Surrogate-model predictions for known or invented materials (not calculations).

compound, functional, hole barrier from LiBr into Bi2GeO5 [eV]
Fm-3m LiBr(100) on Cmc21 Bi2GeO5(100), ML-r2SCAN+rVV10 with HSE06 band edges, 0.79